According to ML-DFT-HSE06, Cl replacing O (Cl$_{\mathrm{O}}$) in ordered Ba$_{0.8}$Sr$_{0.2}$O (I4/m, #87) (remark: further charges may be stable) has an E(0/+) - E$_{VBM}$ of 3.5 eV.
At the ML-DFT-r2SCAN level, a dilute Mn solute in Sc (P63/mmc) shows an enthalpy of solution from the pure element of 0.3 eV.
At the ML-r2SCAN+rVV10 level, In$_{2}$CdSnSe$_{2}$O$_{2}$ (P2/m, #10) shows a bulk modulus B of 46 GPa.
At the ML-HSE06 + SOC level, the In$_{0.125}$Ga$_{0.875}$N–Al$_{0.0625}$Ga$_{0.9375}$N heterointerface, pseudomorphic on AlN(0001) (remark: this method failed a lab check) shows a valence-band edge of In$_{0.125}$Ga$_{0.875}$N above that of Al$_{0.0625}$Ga$_{0.9375}$N of 0.3 eV.
At the ML-DFT-r2SCAN level, RbNa$_{2}$TaO$_{4}$ (I-42m, #121) shows a m$_{e}$* of 0.5 mₑ.
At the ML-DFT-r2SCAN level, Fe$_{0.76}$Ta$_{0.11}$Si$_{0.13}$ glass (remark: a learned potential made the glass) shows a density ρ of 8.8 g/cm^3.
According to ML-r2SCAN+rVV10, amorphous Sn$_{0.81}$Si$_{0.1}$In$_{0.09}$O$_{1.96}$ (remark: a learned potential made the glass) has a density ρ of 6.2 g/cm^3.
At the ML-DFT-HSE06 level, Ac2NiOsO6 (R-3) shows an estimated bandgap of 1.6 eV.
At the ML model of the study of a defect (r2SCAN+rVV10, against HSE06's band edges) level, interstitial Rh in AlS (R3m) (remark: further charges may be stable) shows a formation energy of the defect with the Fermi level at mid-gap, under growth conditions that favour it of 2.2 eV.
According to ML-r2SCAN with HSE06's shift, amorphous Ti75C25 oxide (remark: a learned potential made the glass; this method failed a lab check) has an estimated Tauc band gap of 4.0 eV.
According to ML-DFT-r2SCAN, DyAsO$_{4}$ (P2$_{1}$2$_{1}$2, #18) has a bulk modulus B of 130 GPa.
According to ML-r2SCAN with HSE06 band edges, LaGa$_{2}$ deposited on β-Ga$_{2}$O$_{3}$(001) (remark: this method failed a lab check) has a φ$_{Bn}$ of 0.0 eV.